Machine-learning estimates, not calculations

surrogate r2SCAN+rVV10 run on Pmmm KAuO2(011) on R3c LiNbO3(11-20) finished: ideal work of separation (W_sep) = 0.87 J m-2
surrogate r2SCAN+rVV10 run on film of hexagonal MoC(10-10) on cubic DyH2(110) finished: ideal work of separation (W_sep) = 2.51 J m-2
surrogate r2SCAN+rVV10 run on film of orthorhombic HfSi(210) on tetragonal Nb5Si3(100) finished: ideal work of separation (W_sep) = 3.68 J m-2
surrogate r2SCAN+rVV10 run on film of hexagonal MoC(10-10) on orthorhombic BaTiO3(100) (remark: this method failed a lab check: work of separation) finished: ideal work of separation (W_sep) = 1.41 J m-2
surrogate r2SCAN+rVV10 run on Fm-3m Na2S(111) on R-3m Sr2NI(11-20) finished: ideal work of separation (W_sep) = 0.42 J m-2
surrogate r2SCAN+rVV10 run on film of L12 ScRh3(100) on orthorhombic SrN6(001) (remark: this method failed a lab check: work of separation) finished: ideal work of separation (W_sep) = 1.16 J m-2
surrogate r2SCAN+rVV10 run on film of hexagonal AlB2(0001) on body-centered tetragonal In(001) finished: ideal work of separation (W_sep) = 1.27 J m-2
surrogate r2SCAN+rVV10 run on P63/mmc Pt2Si3(0001) on Pm-3m Ni3Si(110) finished: ideal work of separation (W_sep) = 4.31 J m-2
surrogate r2SCAN+rVV10 run on film of tetragonal Pd4S(110) on defect chalcopyrite ZnAl2Se4(100) (remark: this method failed a lab check: work of separation) finished: ideal work of separation (W_sep) = 1.25 J m-2
surrogate r2SCAN+rVV10 run on film of scheelite-type CaZnF4(001) on orthorhombic La3TaO7(100) finished: ideal work of separation (W_sep) = 0.58 J m-2
surrogate r2SCAN+rVV10 run on film of hexagonal La(0001) on tetragonal Sr2ZnN2(001) (remark: this method failed a lab check: work of separation) finished: ideal work of separation (W_sep) = 1.47 J m-2
surrogate r2SCAN+rVV10 run on I4/mmm In(001) on P63/mmc AuSn(10-11) finished: ideal work of separation (W_sep) = 1.41 J m-2
surrogate r2SCAN+rVV10 run on NiAl(110) on Na2O(111) (antifluorite structure) (remark: this method failed a lab check: a work of adhesion's change between two substrates) finished: separation work = 0.6 J m-2
surrogate r2SCAN+rVV10 run on film of tetragonal InBi(001) on antifluorite Mg2Si(110) (remark: this method failed a lab check: work of separation) finished: ideal work of separation (W_sep) = 0.63 J m-2
surrogate r2SCAN+rVV10 run on Pnnm PtGe2(110) on Fm-3m ScB12(110) finished: ideal work of separation (W_sep) = 2.61 J m-2
surrogate r2SCAN+rVV10 run on P213 CoSi(100) on P42/mnm MnF2(100) (remark: this method failed a lab check: work of separation) finished: ideal work of separation (W_sep) = 0.67 J m-2